Estimated by a model fitted to DFT

{"formula": "SnF4(001) (I4/mmm)/PdS2(001) (Pbca) stack", "xc": "surrogate r2SCAN+rVV10", "ideal work of separation [J/m^2]": 0.3}
{"formula": "Ni(111)/LaAlO3(10−14)", "xc": "surrogate r2SCAN+rVV10", "remark": "this method failed a lab check: a work of adhesion's change between two substrates", "ideal work of separation [J/m^2]": 1.5}
{"formula": "CoAl(100) (Pm-3m)/Ta2N(10-10) (P-31m) stack", "xc": "surrogate r2SCAN+rVV10", "ideal work of separation [J/m^2]": 5.1}
{"formula": "TaAs(101) (I41md)/YCu5(11-21) (P6/mmm) stack", "xc": "surrogate r2SCAN+rVV10", "ideal work of separation [J/m^2]": 2.8}
{"formula": "NbRu(110) (P4/mmm)/NdS(100) (Fm-3m) stack", "xc": "surrogate r2SCAN+rVV10", "ideal work of separation [J/m^2]": 2.1}
{"formula": "YTaO4(001) (P2/c)/GeO2(10-10) (P3121) stack", "xc": "surrogate r2SCAN+rVV10", "ideal work of separation [J/m^2]": 2.7}
{"formula": "Pd(111)/NaF(110)", "xc": "surrogate r2SCAN+rVV10", "remark": "this method failed a lab check: a work of adhesion's change between two substrates", "ideal work of separation [J/m^2]": 0.6}
{"formula": "NiAl(110)/TiSi-ended Ti5Si3(10−11)", "xc": "surrogate r2SCAN+rVV10", "remark": "this method has passed no lab check, and failed one on pairs that react", "ideal work of separation [J/m^2]": 2.8}
{"formula": "Pt3Sn(111)/CoSi2(110)", "xc": "surrogate r2SCAN+rVV10", "remark": "this method has passed no lab check, and failed one on pairs that react", "ideal work of separation [J/m^2]": 3.2}
{"formula": "NiGe(001) (Pnma)/Ca2Ta2O7(100) (Fd-3m) stack", "xc": "surrogate r2SCAN+rVV10", "remark": "this method failed a lab check: work of separation", "ideal work of separation [J/m^2]": 0.8}
{"formula": "Fm-3m AgBr(111) on Fd-3m Ge(111)", "xc": "surrogate r2SCAN+rVV10", "ideal work of separation [J/m^2]": 0.8}
{"formula": "TiGa3(001) (I4/mmm)/Al(100) (Fm-3m) stack", "xc": "surrogate r2SCAN+rVV10", "ideal work of separation [J/m^2]": 2.8}